# Machine-learning estimates for real and hypothetical materials (not simulated directly)

junction between KTaO<sub>3</sub> and LaAl<sub>x</sub>Y<sub>1−x</sub>O<sub>3</sub> (x = 0.75), (001) orientation, at the in-plane lattice constant of SrTiO<sub>3</sub> by an ML model of a dielectric-dependent hybrid with spin–orbit coupling (remark: this method failed a lab check) => CBO (LaAl<sub>0.75</sub>Y<sub>0.25</sub>O<sub>3</sub> − KTaO<sub>3</sub>) 2.69 eV
PbTiO3/LaAl0.25Lu0.75O3 on KSbO3(001) by an ML model of a dielectric-dependent hybrid with spin–orbit coupling (remark: this method failed a lab check) => CBO (LaAl<sub>0.25</sub>Lu<sub>0.75</sub>O<sub>3</sub> − PbTiO<sub>3</sub>) 3.33 eV
junction between AgSbO<sub>3</sub> and K<sub>0.5</sub>Na<sub>0.5</sub>Ta<sub>0.25</sub>Nb<sub>0.75</sub>O<sub>3</sub>, (001) orientation, at the in-plane lattice constant of NdScO<sub>3</sub> by an ML model of a dielectric-dependent hybrid with spin–orbit coupling (remark: this method failed a lab check) => CBO (K<sub>0.5</sub>Na<sub>0.5</sub>Ta<sub>0.25</sub>Nb<sub>0.75</sub>O<sub>3</sub> − AgSbO<sub>3</sub>) 1.49 eV
junction between β-(Al<sub>x</sub>Ga<sub>1−x</sub>)<sub>2</sub>O<sub>3</sub> (x = 0.25) and β-Al<sub>1.25</sub>In<sub>0.5</sub>Ga<sub>0.25</sub>O<sub>3</sub>, (001) orientation, at the in-plane lattice constant of β-In<sub>0.25</sub>Ga<sub>1.75</sub>O<sub>3</sub> by an ML model of a dielectric-dependent hybrid with spin–orbit coupling (remark: this method failed a lab check) => CBO (β-Al<sub>1.25</sub>In<sub>0.5</sub>Ga<sub>0.25</sub>O<sub>3</sub> − β-Al<sub>0.5</sub>Ga<sub>1.5</sub>O<sub>3</sub>) 0.17 eV